A fitted model's guesses for real and hypothetical materials:

Compound	Symmetry	System	Theory	Remark	Transition level above valence band (+1/0) [eV]
GeAsSe	C2/m, No. 12	Sb atom occupying a Se lattice site	ML-hybrid DFT (HSE06)	further charges may be stable	0.45
La2Zr2O7 (lanthanum zirconium oxide)	C2/m, No. 12	F atom occupying an O lattice site	ML-r²SCAN with HSE06 band edges	further charges may be stable	5.00
ordered NaTa0.5Nb0.5O3	R3, No. 146	antisite Na on the Nb sublattice	ML-r²SCAN with HSE06 band edges	further charges may be stable	1.55
SnMgLi2Se4	I-4, No. 82	Al atom occupying a Mg lattice site	ML-hybrid DFT (HSE06)	further charges may be stable	2.56
MoCaSr2O6	Fm-3m, No. 225	La atom occupying a Sr lattice site	ML-DD-RSH-CAM	further charges may be stable	3.85
Cs2BaUSe4	P2/m	V on U's site	ML-r²SCAN with HSE06 band edges	further charges may be stable	0.56
C17H21N	P-1, No. 2	interstitial C	ML-hybrid DFT (HSE06)	further charges may be stable	1.31
ScAl3C3	P63/mmc	Pd on Al's site	ML-hybrid DFT (HSE06)	further charges may be stable	0.27